At the ML-r²SCAN level, Cu$_7$GaAl$_4$ (P$\bar{1}$) shows an unscreened plasma frequency of 6.28 eV.
According to ML-r²SCAN, CoRu$_7$ (P$\bar{6}$m2) has an unscreened plasma frequency of 5.02 eV.
According to ML-r²SCAN, BaCoIrAs2 (I-4m2) has an unscreened plasma frequency of 3.13 eV.
According to ML-r²SCAN, Ca2Mg3Pd4 (Cmce) has an unscreened plasma frequency of 4.01 eV.
According to ML-r²SCAN, MgNi$_5$As$_2$ (Immm) has a plasma energy ħω_p (r2SCAN) of 3.44 eV.
At the ML-r²SCAN level, Ce2Zr2TiNb2Cr (F-43m) shows an unscreened plasma frequency of 3.09 eV.
At the ML-r²SCAN level, RuRh5Pt6 (Immm) shows an unscreened plasma frequency of 6.00 eV.
According to ML-r²SCAN, La$_3$Ta$_3$GaAg$_2$Os$_9$ (P1) has an unscreened plasma frequency of 2.23 eV.
According to ML-r²SCAN, Sc$_3$Hf$_2$In$_3$ (Immm) has an unscreened plasma frequency of 2.72 eV.
According to ML-r²SCAN, Ti$_3$Ni$_4$Sn$_2$Si$_2$ (Immm) has an unscreened plasma frequency of 1.37 eV.
At the ML-r²SCAN level, Au3AlBi2 (P31) shows an unscreened plasma frequency of 4.30 eV.
At the ML-r²SCAN level, Ru3PtSn2 (Pmc21) shows an unscreened plasma frequency of 2.77 eV.
According to ML-r²SCAN, NbMnRuBi (F$\bar{4}$3m) has an unscreened plasma frequency of 3.23 eV.
At the ML-r²SCAN level, W$_5$Mn$_2$B$_6$ (Amm2) shows a plasma energy ħω_p (r2SCAN) of 3.57 eV.
According to ML-r²SCAN, Sc$_4$CuBi$_3$ (R$\bar{3}$m) has an unscreened plasma frequency of 2.44 eV.
At the ML-r²SCAN level, Rh$_3$SnBi$_2$ (P6/mmm) shows an unscreened plasma frequency of 4.85 eV.
According to ML-r²SCAN, Ti$_2$Nb (P2$_1$/m) has an unscreened plasma frequency of 3.11 eV.
According to ML-r²SCAN, IrCuZn$_2$ (I4/mmm) has an unscreened plasma frequency of 6.33 eV.
At the ML-r²SCAN level, Sc$_2$Ga$_3$Zn$_4$ (C2/m) shows an unscreened plasma frequency of 4.59 eV.
At the ML-r²SCAN level, InCoNi$_3$PdPt$_4$ (I$\bar{4}$m2) shows an unscreened plasma frequency of 4.80 eV.
According to ML-r²SCAN, CaIr$_3$Ge$_2$ (P6/mmm) has a plasma energy ħω_p (r2SCAN) of 5.54 eV.
At the ML-r²SCAN level, Hf$_2$Cu$_2$Y (P4/mbm) shows an unscreened plasma frequency of 2.81 eV.
According to ML-r²SCAN, BaPd$_7$Mo$_2$ (I4/mmm) has an unscreened plasma frequency of 3.61 eV.
At the ML-r²SCAN level, La3InMn2 (P-62m) shows an unscreened plasma frequency of 1.92 eV.